Machine-learning estimates for possibly hypothetical materials (not simulated directly)

crystal; space group; system; method; remark; ε(0/+) − Ev [eV]
triclinic Cs₂PbS₃; P1̄, no. 2; Sᵢ defect; ML-r2SCAN+rVV10 with HSE06 band edges; further charges may be stable; 0.6
triclinic La₃AsTe₃; P1, no. 1; S_As defect; ML-r2SCAN+rVV10 with HSE06 band edges; further charges may be stable; 1.1
monoclinic ThGeSe₃; P2₁/m, no. 11; Th_Ge defect; ML-DD-RSH-CAM; further charges may be stable; 1.5
orthorhombic magnesium metavanadate; Pbcn, no. 60; Hᵢ defect; ML-r2SCAN with HSE06 band edges; further charges may be stable; 2.5
trigonal selenium; P3₁21, no. 152; Liᵢ defect; ML-DD-RSH-CAM; further charges may be stable; 1.4
hexagonal indium(III) phosphide; P6₃mc, no. 186; O_P defect; ML-hybrid DFT (HSE06); further charges may be stable; 1.1
tetragonal MgBeSe₂; P4̄m2, no. 115; In_Be defect; ML-DD-RSH-CAM; further charges may be stable; 3.4
hexagonal zinc(II) oxide; P6₃mc, no. 186; Al_Zn defect; ML-DFT (r2SCAN); further charges may be stable; 2.4
Cs4KNaSb2; P-6m2; Te on Sb's site; ML-hybrid DFT (HSE06); further charges may be stable; 0.9
ZnZrF6; Cmme; interstitial Zn; ML-r2SCAN with HSE06 band edges; further charges may be stable; 6.6
cubic HfCoBi; F4̄3m, no. 216; Bi_Hf defect; ML-r2SCAN with HSE06 band edges; further charges may be stable; 0.9
tetragonal copper tungsten sulfide; I4̄2m, no. 121; Br_S defect; ML-DD-RSH-CAM; further charges may be stable; 1.5